Machine-learning estimates, not calculations

* alpha-quartz SiO2 (P3221), vacancy of Si next to interstitial Cu: ML-predicted HSE06 binding energy (positive if they attract) (v_Si(-2) + Cu_i(+1) → v_Si–Cu_i(-1)) 5.23 eV